Surrogate-model predictions for materials that may not exist (not first-principles results).

compound, functional, remark, result
a-La0.35Ga0.33Ba0.22Si0.1O1.44, ML-r2SCAN+rVV10, a learned potential made the glass, Young's modulus 65 GPa
amorphous SiO2/HfO2 with an oxide layer of 50% Ca and 50% Na, ML-r2SCAN, a learned potential made the glass; this method failed a lab check; the HfO2 is largely crystalline, gate threshold voltage shift -1.264 V